{"compound": "In3H12IrC13O2", "space_group": "#5", "method": "ML-r²SCAN+rVV10 shifted to the HSE06 gap", "optical birefringence at 589 nm": 0.19}
{"compound": "LiYCd2Te4", "space_group": "P-3m1", "method": "ML-r²SCAN+rVV10 shifted to the HSE06 gap", "optical birefringence at 589 nm": 0.13}
{"compound": "Cs2TlFeO4", "space_group": "#82", "method": "ML-r²SCAN+U shifted to the HSE06 gap", "optical birefringence at 589 nm": 0.11}
{"compound": "Cs2PuCoI2Br6", "space_group": "Cm", "method": "ML-r²SCAN+U+rVV10 shifted to the HSE06 gap", "optical birefringence at 589 nm": 0.16}
{"compound": "Cs2AgVS4", "space_group": "Pbcm", "method": "ML-r²SCAN shifted to the HSE06 gap", "optical birefringence at 589 nm": 0.22}
{"compound": "Pr2MgPdO6", "space_group": "P21/c", "method": "ML-r²SCAN shifted to the HSE06 gap", "optical birefringence at 589 nm": 0.04}
{"compound": "CsAlF4", "space_group": "Cmcm", "method": "ML-r²SCAN shifted to the HSE06 gap", "optical birefringence at 589 nm": 0.007}
{"compound": "SrBi2F8", "space_group": "#12", "method": "ML-r²SCAN shifted to the HSE06 gap", "optical birefringence at 589 nm": 0.03}